At the ML-r²SCAN level, amorphous Si52B27Al21 oxide (remark: a learned potential made the glass) shows a static dielectric constant of 4.20.